Estimates, from a fitted model

Columns: ML-estimated band gap [electron-volts]; ML-estimated volume per atom [Å³]; ML-estimated formation enthalpy [eV/atom]; ML-estimated polycrystalline Young's modulus [GPa]
GaFe(YO3)2 is 2.39 11.44 -2.96 207
NaTlSe2 is 1.52 26.2 -0.66 31.6
ErSe4AgHg2 is 0.97 25.7 -0.77 44.6
MgNa3WO5 is 3.64 11.36 -2.34 134
N3SbSr1.2Zn0.8 is 1.89 14.97 -0.41 147
P-3m1 Ba1.764H2.529I0.95Br0.05 is 3.02 24.2 -1.10 42.1
InBr4 is 3.35 34.7 -0.87 13.7
K2Tb2Sb2Se9 is 1.39 28.4 -1.12 34.9
Sn0.96TePb0.04 is 0.19 31.7 -0.31 60
CsYb2AsS7 is 1.87 25.7 -1.29 38.6
Lu0.94O4PPr0.06 is 8.53 11.71 -3.39 174
ErBiO3 is 2.90 14.99 -2.56 117
Fe0.9Sr0.1H8SO8 is 3.52 9.09 -1.27 39.6
Nd3CuGeSe7 is 1.87 24.3 -1.51 76
ZnCs2Hf2Se6 is 1.93 30.2 -1.48 38.5
KAlZn2Br2O3 is 5.81 21.9 -2.14 41.0
Na2B2Cu is 1.44 16.29 0.04 69
PrTlAs2S6 is 1.96 24.3 -0.77 38.6
Lu0.44Dy0.56VO4 is 3.63 13.23 -3.15 141
GeTlCl3 is 3.73 29.6 -1.01 16.7
Mo0.8W0.2Se2 (P6_3/mmc, #194) is 1.52 20.0 -0.76 85
Sn0.7Ge0.3Se is 0.92 25.7 -0.42 41.8
Sr1.92Ca0.08Sb is 0.48 36.4 -1.00 53
Mg2As0.68P1.32O7 is 6.65 11.07 -2.66 158
CsHgSbS2.1Se0.9 is 2.10 30.3 -0.63 26.6
Cs2Si3(BS5)2 is 3.79 24.3 -0.99 32.6
CdGd1.88La0.12Te4 is 1.17 33.8 -1.28 43.3
TiSeO is 0.51 17.16 -2.18 77
In3RbS5 is 2.48 25.6 -0.94 43.3
KZn2GaO4 is 3.73 13.63 -1.98 96
SrCd5SiSe2S6 is 2.56 24.1 -0.98 51
Cu1.32Ag0.68ZnSnS4 is 1.52 20.9 -0.55 69